Estimated by a model fitted to DFT

P-3m1 SrZn2P2(0001) on R-3m RbHoS2(0001) | ML-predicted r2SCAN+rVV10 | work of separation: 0.24 J/m²
post-perovskite CaPtO3 (110)/tetragonal HfO2 (001) stack | ML-predicted r2SCAN+rVV10 | work of separation: 2.18 J/m²
tetragonal AuI (001)/cubic RuSi (100) stack | ML-predicted r2SCAN+rVV10 | work of separation: 0.78 J/m²
P-421m BaS3(001) on P63/mmc CaIn2P2(0001) | ML-predicted r2SCAN+rVV10 | work of separation: 1.14 J/m²
hexagonal Ti2GaC (0001)/CsCl-type ThTe (111) stack | ML-predicted r2SCAN+rVV10 | work of separation: 2.68 J/m²
zircon-type ZrSiO4 (100)/cubic CsPbCl3 (100) stack | ML-predicted r2SCAN+rVV10 | work of separation: 0.89 J/m²
Pm-3m HoRh(111) on Fm-3m CoSi2(111) | ML-predicted r2SCAN+rVV10 | work of separation: 3.78 J/m²
Ccce AuSn4(110) on Pnnm CaCl2(100) | ML-predicted r2SCAN+rVV10 (remark: this method failed a lab check: work of separation) | work of separation: 0.23 J/m²
Pm-3m BaSnO3(100) on Fm-3m PrN(100) | ML-predicted r2SCAN+rVV10 | work of separation: 1.71 J/m²
bcc Nb (100)/hexagonal CdSe (11-20) stack | ML-predicted r2SCAN+rVV10 (remark: this method failed a lab check: work of separation) | work of separation: 2.31 J/m²
cubic BaTe (100)/cubic RuGe (100) stack | ML-predicted r2SCAN+rVV10 | work of separation: 1.48 J/m²
hexagonal Nb2AlC (0001)/TaN (11-20) (P-62m) stack | ML-predicted r2SCAN+rVV10 | work of separation: 4.58 J/m²
CrB-type TaB (010)/tetragonal ZrSiSe (001) stack | ML-predicted r2SCAN+rVV10 | work of separation: 2.34 J/m²
Li3PO4 (110) (lithiophosphate type)/Pd (111) interface | ML-predicted r2SCAN+rVV10 (remark: this method failed a lab check: a work of adhesion's change between two substrates) | work of separation: 0.68 J/m²
hexagonal CdS (10-10)/scheelite-type HfGeO4 (112) stack | ML-predicted r2SCAN+rVV10 | work of separation: 0.57 J/m²
Cmcm Hf3AlN(010) on I4/mmm Y2BiO2(101) | ML-predicted r2SCAN+rVV10 | work of separation: 2.31 J/m²
Ni2Si (210) (Co2Si type)/K (110) interface | ML-predicted r2SCAN+rVV10 (remark: this method has passed no lab check, and failed one on pairs that react) | work of separation: 1.25 J/m²
P6/mmm MgB2(10-11) on Fm-3m ErSb(100) | ML-predicted r2SCAN+rVV10 | work of separation: 1.36 J/m²
monoclinic TiO (001)/hexagonal Zr (0001) stack | ML-predicted r2SCAN+rVV10 | work of separation: 2.81 J/m²
P4/mmm TaRu(101) on P63/mmc Ta4AlC3(0001) | ML-predicted r2SCAN+rVV10 | work of separation: 4.86 J/m²
Fm-3m CeO2(111) on Immm RbO(011) | ML-predicted r2SCAN+rVV10 | work of separation: 0.44 J/m²
Ni2Si (101) (Co2Si type)/Bi (0001) interface | ML-predicted r2SCAN+rVV10 (remark: this method has passed no lab check, and failed one on pairs that react) | work of separation: 1.48 J/m²
orthorhombic Na2PtO2 (001)/tetragonal TeO2 (101) stack | ML-predicted r2SCAN+rVV10 | work of separation: 0.98 J/m²
hexagonal Tb (0001)/tetragonal TiH2 (112) stack | ML-predicted r2SCAN+rVV10 | work of separation: 2.79 J/m²